Values estimated by a neural network (not first-principles results).

| Formula | Symmetry | Functional | Width of hyperbolic range [eV] |
|---|---|---|---|
| trigonal Ag3In2BiSe6 | #164 | ML-DFT-r2SCAN | 0.000 |
| tetragonal Ba4Pd | #88 | ML-DFT-r2SCAN | 0.000 |
| trigonal Hf2Zr3N4 | #164 | ML-DFT-r2SCAN | 0.000 |
| tetragonal YCa2SnB | #123 | ML-DFT-r2SCAN | 0.000 |